Estimated by a model fitted to DFT

corundum (aluminum oxide), Mg_Al-Li_Al associate
functional: surrogate HSE06
remark: shallow levels aren't counted
transition level ε(+/0) measured from the VBM: 0.67 eV